Machine-learning estimates, not calculations

{"compound": "C2/m AlNbO₄(201̄) with a P6₃/mmc Zn(0001) overlayer", "method": "ML-predicted r2SCAN+rVV10", "remark": "this method failed a lab check: work of separation", "work of separation [J/m²]": 0.33}
{"compound": "P6₃/mmc NbSe₂(0001) with a Fd3̄m YIr₂(111) overlayer", "method": "ML-predicted r2SCAN+rVV10", "work of separation [J/m²]": 2.4}
{"compound": "interface between CuPd(110) and YF₃(111) (β-YF3 type)", "method": "ML-predicted r2SCAN+rVV10", "remark": "this method failed a lab check: a work of adhesion's change between two substrates", "work of separation [J/m²]": 0.59}
{"compound": "F-43m GaSb(100) on I4/mcm SrS2(112)", "method": "ML-predicted r2SCAN+rVV10", "work of separation [J/m²]": 0.67}
{"compound": "Pmmn Ag₃Sn(021) with an I4₁/amd Sn(101) overlayer", "method": "ML-predicted r2SCAN+rVV10", "work of separation [J/m²]": 1.29}
{"compound": "Cmcm ScGe2(021) on Pm-3m LaMg(110)", "method": "ML-predicted r2SCAN+rVV10", "work of separation [J/m²]": 2.59}
{"compound": "Pm3̄m SrHg(100) with a P4/mmm FePt(001) overlayer", "method": "ML-predicted r2SCAN+rVV10", "work of separation [J/m²]": 2.88}
{"compound": "Pnnm OsSb₂(101) with a Fm3̄m NbN(100) overlayer", "method": "ML-predicted r2SCAN+rVV10", "remark": "this method failed a lab check: work of separation", "work of separation [J/m²]": 2.1}
{"compound": "Pnnm InS(010) with an I4/mcm Hf₂Ge(112) overlayer", "method": "ML-predicted r2SCAN+rVV10", "remark": "this method failed a lab check: work of separation", "work of separation [J/m²]": 2.84}
{"compound": "Fd-3m ZrMo2(110) on Pnma NiGe(101)", "method": "ML-predicted r2SCAN+rVV10", "work of separation [J/m²]": 4.15}
{"compound": "Cccm SrGa₂Te₄(110) with a R3̄m KHoS₂(0001) overlayer", "method": "ML-predicted r2SCAN+rVV10", "work of separation [J/m²]": 0.47}
{"compound": "interface between TiAl(101) and ZnO(112̄0) (wurtzite type)", "method": "ML-predicted r2SCAN+rVV10", "remark": "this method failed a lab check: a work of adhesion's change between two substrates", "work of separation [J/m²]": 2.64}